All values below are estimates from a machine-learned model of what the named method would give, not calculations or measurements. Some random noise has been added.

In the ML-HSE06 description of the complex formed when the Al interstitial joins a single Mg3V defect in Si (Fd-3m), the sequential binding energy (energy with which the preformed neutral cluster holds one further neutral interstitial) is about 2.92 eV.
With exchange and correlation described by ML-HSE06, the pairwise binding energy for the nearest-neighbour configuration of Pd substituting for Ge and the Au-on-Si substitution in SiGe, ordered as zinc blende (the real alloy is random) (remark: all defects neutral) is about 0.4 eV.
As for the Li interstitial trapped by a vacant site bordered by four Be in substitutional positions in Ge (Fd-3m), the neutral-interstitial binding energy with ML-HSE06 comes out at 1.3 eV.
For reference, the ML-HSE06 pairwise binding energy for SiGe, ordered as zinc blende (the real alloy is random) containing Sc at an interstitial site and substitutional Re on the Ge site as nearest neighbours (remark: all defects neutral) is about 2.1 eV.
The ML-HSE06 complex binding energy (sum of the two neutral formation energies minus that of the neutral pair) for W at a site normally held by Ge in the first coordination shell of interstitial W in SiGe is about 1.7 eV.
The binding energy (neutral pair relative to its separate neutral parts, positive if bound) for a defect pair in germanium with interstitial Ta next to substitutional Zr on the Ge site, according to ML-HSE06, is 2.12 eV.
In this work, the pairing energy (isolated neutral defects minus neutral pair, positive if bound) for a vacancy on the Ge sublattice immediately neighbouring Re substituting for Si in SiGe, ordered as zinc blende (the real alloy is random) at the ML-HSE06 level is 2.6 eV.
The neutral binding energy (referenced to the two isolated neutral defects, positive if pairing is favoured) obtained with ML-HSE06 for interstitial Ni as a nearest neighbour of one Ag atom in place of a host Si atom in SiGe, ordered as zinc blende (the real alloy is random) is 1.3 eV.
